Estimates for ideal, clean interfaces

crystal & method & remark & result \\
\hline
NbRh$_{3}$ (100) [Pm$\bar{3}$m]/As$_{2}$O$_{5}$ (100) [P2$_{1}$2$_{1}$2$_{1}$] interface & ML-r2SCAN+rVV10 & this method failed a lab check: work of separation & work of separation (WoS) 3.1 J/m² \\
Pbcn Mo2C(111) on P213 RuGe(100) & ML-r2SCAN+rVV10 & this method failed a lab check: work of separation & work of separation (WoS) 3.87 J/m² \\
TaC (100) [Fm$\bar{3}$m]/TlI (001) [Cmcm] interface & ML-r2SCAN+rVV10 & this method failed a lab check: work of separation & work of separation (WoS) 0.72 J/m² \\
Pnma MgB4(100) on F-43m CdSe(111)A & ML-r2SCAN+rVV10 & - & work of separation (WoS) 0.7 J/m² \\
ZrTe$_{5}$ (010) [Cmcm]/YCuS$_{2}$ (001) [Pnma] interface & ML-r2SCAN+rVV10 & this method failed a lab check: work of separation & work of separation (WoS) 0.47 J/m² \\
W$_{2}$C (101) [Pbcn]/TiB (001) [Pnma] interface & ML-r2SCAN+rVV10 & - & work of separation (WoS) 5.31 J/m² \\
Ir (110) [Fm$\bar{3}$m]/ZrGe (001) [Pnma] interface & ML-r2SCAN+rVV10 & - & work of separation (WoS) 4.54 J/m² \\
Mo(110) on BN(0001) (layered boron nitride structure) & ML-r2SCAN+rVV10 & this method failed its lab check & interfacial cleavage energy 1.04 J/m² \\
IrGe$_{4}$ (0001) [P3$_{1}$21]/TmIn$_{3}$ (111) [Pm$\bar{3}$m] interface & ML-r2SCAN+rVV10 & - & work of separation (WoS) 2.22 J/m² \\
LiO (11$\bar{2}$0) [P6$_{3}$/mmc]/YFeO$_{3}$ (001) [Pnma] interface & ML-r2SCAN+rVV10 & - & work of separation (WoS) 2.09 J/m² \\
Pm-3m HfRu(110) on P-3m1 Ag2BaS2(0001) & ML-r2SCAN+rVV10 & this method failed a lab check: work of separation & work of separation (WoS) 1.61 J/m² \\
P63/mmc Na3As(10-10) on R-3 MgTiO3(0001) & ML-r2SCAN+rVV10 & - & work of separation (WoS) 1.49 J/m² \\
interface between In (101) and LiTaO$_{3}$ (10$\bar{1}$0) & ML-r2SCAN+rVV10 & this method failed a lab check: a work of adhesion's change between two substrates & interfacial cleavage energy 0.44 J/m² \\
V$_{3}$S (101) [I$\bar{4}$2m]/Ge$_{2}$ON$_{2}$ (010) [Cmc2$_{1}$] interface & ML-r2SCAN+rVV10 & this method failed a lab check: work of separation & work of separation (WoS) 3.5 J/m² \\
PdCoO$_{2}$ (01$\bar{1}$5) [R$\bar{3}$m]/LiF (100) [Fm$\bar{3}$m] interface & ML-r2SCAN+rVV10 & this method failed a lab check: work of separation & work of separation (WoS) 0.72 J/m² \\
PtSe$_{2}$ (0001) [P$\bar{3}$m1]/BaAg$_{2}$ (112) [Imma] interface & ML-r2SCAN+rVV10 & - & work of separation (WoS) 1.06 J/m² \\